Approximate values: calculated results with some random noise added.

As for a nearest-neighbor P$_{\mathrm{Si}}$–Vac$_{\mathrm{N}}$ pair in beta-Si$_{3}$N$_{4}$ (remark: P_Si–v_N can rearrange into a lower defect), the E(0/-3) - E$_{VBM}$ with approximate HSE comes out at 4.3 eV.
Applied to a nearest-neighbor C$_{\mathrm{O}}$–Li$_{\mathrm{i}}$ pair in m-HfO$_{2}$ (remark: at or just beyond a band edge in HSE06), approximate r²SCAN gives the E(-1/-3) - E$_{VBM}$ as 5.38 eV.
At the approximate HSE level, the E(0/-2) - E$_{VBM}$ for As on Ga's site next to As on Ga's site in zinc-blende GaAs (F-43m) (remark: the host may rearrange around As_Ga–As_Ga(0); at or just beyond a band edge in HSE06) is 0.6 eV.
Result for Hf on Si's site next to Hf on Si's site in α-quartz SiO2 (P3221), approximate HSE level, E(0/-1) - E$_{VBM}$: 7.1 eV.
For a system consisting of Si on Hf's site next to interstitial Li in monoclinic HfO2 (P21/c), the approximate HSE E(+1/-1) - E$_{VBM}$ is 4.28 eV.
For a system consisting of a nearest-neighbor Al$_{\mathrm{Si}}$–Vac$_{\mathrm{Si}}$ pair in 4H-SiC (P6$_{3}$mc) (remark: Al_Si–v_Si can rearrange into a lower defect), the approximate HSE E(-2/-3) - E$_{VBM}$ is about 2.7 eV.
Note on a nearest-neighbor F$_{\mathrm{O}}$–P$_{\mathrm{Si}}$ pair in sinoite (Si$_{2}$N$_{2}$O) (remark: some electrons of F_O–P_Si(-4) may be the host's own; F_O–P_Si(-4) may not be converged): E(-2/-4) - E$_{VBM}$ with approximate r²SCAN is 5.4 eV.
Here the E(+1/0) - E$_{VBM}$ for Mg on Si's site next to N on O's site in alpha-quartz SiO2 (P3221) (remark: Mg_Si–N_O can rearrange into a lower defect) is given by approximate r²SCAN as about 1.07 eV.
